Machine-learning estimates, not calculations

crystal & theory & remark & work of separation [J/m²] \\
\hline
P63/mmc Hf2S(0001) on I4/mmm RbAgO(101) & ML-estimated r2SCAN+rVV10 & this method failed a lab check: work of separation & 0.65 \\
orthorhombic Y3Ge4(001)/B2 TiRe(111) stack & ML-estimated r2SCAN+rVV10 & - & 3.76 \\
B2 TiRe(111)/orthorhombic CrB(010) stack & ML-estimated r2SCAN+rVV10 & - & 5.21 \\
Sn(100) coating on MgF2(101) & ML-estimated r2SCAN+rVV10 & this method failed a lab check: a work of adhesion's change between two substrates & 0.3 \\